Read every value below as a machine-learned estimate of what the stated method would give, not as a calculation or measurement. Some random noise has been added.

The table lists the surrogate r2SCAN interfacial dopant segregation energy for Te on the Si sublattice sitting between the Ni3Ge film and the Si(111) surface (remark: an idealized interface) as -1.40 eV.
What does surrogate HSE06 give for the defect-defect binding energy of Sc at an interstitial site and Se substituting for O side by side in Sc2O3 (Ia-3) (remark: all defects neutral)? about -0.2 eV.
The defect-pair binding energy for Ru at an interstitial site directly beside the N_O substitutional defect in ZrO2 (P21/c) (remark: all defects neutral), according to surrogate HSE06, is 3.73 eV.
Result for amorphous Al2Mg2O5 on Si(001) with an extra N atom between lattice sites at the interface (remark: an idealized interface; a learned potential made the glass), surrogate r2SCAN level, segregation energy (final minus initial energy as the dopant leaves the semiconductor interior for the best interface site): about -0.98 eV.
Here the relaxed work of separation (impurity left on the energetically preferred surface) for NiAl(110) bonded to anti-rutile-type Ti2N(110) with Cl at a dose of 1.6e14 cm^-2 in between (remark: this method has passed no lab check, and failed one on pairs that react) is given by surrogate r2SCAN+rVV10 as 1.7 J/m².
Going by surrogate r2SCAN+rVV10, the work of separation (relaxed separated slabs minus the joined interface, per unit area, with the impurity on its preferred side) for the Au(001)/scheelite-type HfGeO4(001) boundary decorated with P at a coverage of 0.38 ML (remark: this method failed a lab check: a work of adhesion's change between two substrates) should be about 0.7 J/m².
Density functional theory with surrogate HSE06 puts the neutral binding energy (referenced to the two isolated neutral defects, positive if pairing is favoured) for Ta on a host lattice site directly beside substitutional F on the Ge site in Ge (Fd-3m) at about 1.86 eV.
Evaluating the defect-defect binding energy for the nearest-neighbour pair of the Te_O substitutional defect and C occupying one O site in bixbyite Y2O3 (remark: all defects neutral) with surrogate HSE06 gives 1.1 eV.
Modelling a film of Ir(111) on B-ended aluminium diboride-type VB2(0001) with 9.3 atoms/nm² of Al at the interface (remark: this method has passed no lab check, and failed one on pairs that react) with surrogate r2SCAN+rVV10, one finds that the interfacial work of separation (both surfaces relaxed, impurity retained by the one that binds it more strongly) is 3.67 J/m².
According to surrogate HSE06, the complex binding energy (sum of the two neutral formation energies minus that of the neutral pair) for the nearest-neighbour configuration of one N atom in place of a host O atom and the Fe_Ti substitutional defect in rutile TiO2 equals about 1.5 eV.
